Approximate values from a learned model for real and hypothetical materials (not first-principles results)

Crystal, Theory, Remark, Work of separation [J/m²]
AgMg(110)/Na2O(110) stack, ML-r2SCAN+rVV10, this method failed a lab check, 1.12
Ir(111)/SrMoO4(112) stack, ML-r2SCAN+rVV10, this method failed a lab check, 0.81
W(110) on OsB2(110) (ruthenium diboride structure), ML-r2SCAN+rVV10, this method failed a lab check, 5.16
Sc(0001)/Pt2Si(112) stack, ML-r2SCAN+rVV10, this method failed a lab check, 4.26
Ag(111)/CoSi2(111) stack, ML-r2SCAN+rVV10, this method failed a lab check, 2.40
TiN(001) on LaB6(111) (calcium hexaboride structure), ML-r2SCAN+rVV10, this method failed a lab check, 1.20
K(110)/MoO3(100) stack, ML-r2SCAN+rVV10, this method failed a lab check, 1.68
Be(0001)/PbWO4(001) stack, ML-r2SCAN+rVV10, this method failed a lab check, 0.62
Cu3Au(111)/Li-terminated LiAlO2(101) stack, ML-r2SCAN+rVV10, this method failed a lab check, 0.66
Ir(111)/LiYF4(101) stack, ML-r2SCAN+rVV10, this method failed a lab check, 0.49
CuAu(101)/KTaO3(110) stack, ML-r2SCAN+rVV10, this method failed a lab check, 0.71
Zn(0001)/NaTaO3(010) stack, ML-r2SCAN+rVV10, this method failed a lab check, 0.52
Ti(0001)/Ti-terminated Ti5Si3(0001) stack, ML-r2SCAN+rVV10, this method failed a lab check, 3.83
Li(110)/La2SiO5(−101) stack, ML-r2SCAN+rVV10, this method failed a lab check, 0.97
Al(111)/AlF3(10−10) stack, ML-r2SCAN+rVV10, this method failed a lab check, 0.20
Ti(0001) on Ti-ended PbTiO3(100) (tetragonal perovskite structure), ML-r2SCAN+rVV10, this method failed a lab check, 3.16
Tl(0001)/BaF2(110) stack, ML-r2SCAN+rVV10, this method failed a lab check, 0.30
K(110) on BaO-ended BaZrO3(001) (cubic perovskite structure), ML-r2SCAN+rVV10, this method failed a lab check, 0.30
Rh(001)/4H-type SiC(11−20) stack, ML-r2SCAN+rVV10, this method failed a lab check, 3.99
Os(0001)/Zr-terminated ZrB2(0001) stack, ML-r2SCAN+rVV10, this method failed a lab check, 5.65
Bi(0001)/Si2N2O(110) stack, ML-r2SCAN+rVV10, this method failed a lab check, 0.54
Ir(001)/MgSiN2(100) stack, ML-r2SCAN+rVV10, this method failed a lab check, 3.06
TiN(001)/BaO(001) stack, ML-r2SCAN+rVV10, this method failed a lab check, 0.73
Al3Sc(111)/Ta-terminated Ta2B(001) stack, ML-r2SCAN+rVV10, this method failed a lab check, 3.76
Ag(111)/rutile-type GeO2(101) stack, ML-r2SCAN+rVV10, this method failed a lab check, 1.05
CuAu(101) on Al-ended Ti2AlN(0001) (211 MAX structure), ML-r2SCAN+rVV10, this method failed a lab check, 3.07
CoAl(110)/InTaO4(010) stack, ML-r2SCAN+rVV10, this method failed a lab check, 1.68
Ag(111) on Bi2O3(010) (bismite structure), ML-r2SCAN+rVV10, this method failed a lab check, 0.56
Li(110)/Ti-terminated Ti5Si3(0001) stack, ML-r2SCAN+rVV10, this method failed a lab check, 1.79
Sr(111)/YB6(111) stack, ML-r2SCAN+rVV10, this method failed a lab check, 1.40
CuAu(101)/B-terminated ReB2(0001) stack, ML-r2SCAN+rVV10, this method failed a lab check, 2.07
Be(0001) on TaC(001) (rock salt structure), ML-r2SCAN+rVV10, this method failed a lab check, 2.14